Estimated by a model fitted to DFT

1. MgO (space group Fm-3m), Na on Mg's site next to interstitial F: surrogate HSE06 binding energy (positive if they attract) (Na_Mg(-1) + F_i(0) → Na_Mg–F_i(-1)) 0.54 eV
2. monoclinic HfO2 (space group P21/c), P on O's site next to W on Hf's site: surrogate HSE06 (remark: shallow levels aren't counted) transition level below conduction band (-1/-2) 0.66 eV
3. cubic diamond (C), complex formed by Be at a substitutional site and an interstitial Cr atom: surrogate HSE06 binding energy (positive if they attract) (between neutral defects) 7.97 eV
4. tetragonal TiO<sub>2</sub> (space group No. 136), interstitial As (As<sub>i</sub>) diffusion, rutile, q=+1: surrogate r2SCAN migration barrier 0.84 eV
5. cubic Cu<sub>2</sub>O (space group No. 224), complex formed by a Sn atom occupying a Cu lattice site and an interstitial Na atom: ML-predicted HSE06 binding energy (positive if they attract) (Sn_Cu(-1) + Na_i(+1) → Sn_Cu–Na_i(0)) 0.75 eV
6. 3C-SiC (space group No. 216), complex formed by an In atom occupying a C lattice site and the Si vacancy: ML-estimated HSE06 binding energy (positive if they attract) (between neutral defects) 4.71 eV
7. zinc blende ZnSe, complex formed by a C atom occupying a Se lattice site and a W atom occupying a Zn lattice site: surrogate HSE06 (remark: shallow levels aren't counted) transition level below conduction band (+1/0) 2.14 eV
8. zinc-blende GaAs (space group F-43m), Na on Ga's site next to O on As's site: ML-predicted HSE06 binding energy (positive if they attract) (between neutral defects) 2.74 eV
9. α-quartz GeO<sub>2</sub> (space group No. 152), complex formed by a Zr atom occupying a Ge lattice site and an interstitial Be atom: estimated HSE06 binding energy (positive if they attract) (Zr_Ge(0) + Be_i(+2) → Zr_Ge–Be_i(+2)) 0.32 eV
10. ceria (CeO<sub>2</sub>), complex formed by a Si atom occupying a Ce lattice site and an interstitial Fe atom: surrogate HSE06 (remark: shallow levels aren't counted) transition level above valence band (+4/+3) 0.99 eV
11. monoclinic ZrO<sub>2</sub> (space group No. 14), interstitial Si (Si<sub>i</sub>) diffusion, monoclinic, q=0: estimated r2SCAN migration barrier 2.23 eV
12. wurtzite AlN, complex formed by a C atom occupying a N lattice site and an interstitial K atom: surrogate HSE06 (remark: shallow levels aren't counted) transition level above valence band (+1/0) 1.24 eV
13. corundum (Al<sub>2</sub>O<sub>3</sub>), complex formed by a Be atom occupying an Al lattice site and a Sn atom occupying an Al lattice site: ML-predicted HSE06 binding energy (positive if they attract) (Be_Al(-1) + Sn_Al(-1) → Be_Al–Sn_Al(-2)) -0.11 eV
14. rhombohedral LaAlO<sub>3</sub> (space group No. 167), complex formed by a Cl atom occupying an O lattice site and an In atom occupying an Al lattice site: estimated HSE06 (remark: shallow levels aren't counted) transition level above valence band (+2/+1) 0.17 eV
15. wurtzite GaN, complex formed by interstitial Ga and interstitial Ga: ML-HSE06 binding energy (positive if they attract) (between neutral defects) 1.37 eV
16. hexagonal WSe<sub>2</sub> (space group No. 194), interstitial Cu (Cu<sub>i</sub>) diffusion, bulk 2H, q=+1: ML-estimated HSE06 migration barrier 0.57 eV